# Properties predicted by machine learning for materials that may not exist (not calculations)

When the Ge–Si antisite pair in VGeSi (C2/c) (charge: 0) is calculated with ML-DFT-r2SCAN, the antisite pair formation energy (nearby sites) is 0.05 eV.